Estimated by a model fitted to DFT

Crystal & Symmetry & System & Method & Remark & Result \\
\hline
wurtzite ZnO & - & Hf occupying one Zn site and Nb occupying one Zn site side by side & ML-predicted HSE06 & shallow levels aren't counted & (+4/+3) level measured from the valence band maximum 1.13 eV \\
GeO2 & P42/mnm & migration of interstitial Mo, rutile, charge +3 & ML-r2SCAN & - & long-range migration barrier 2.17 eV \\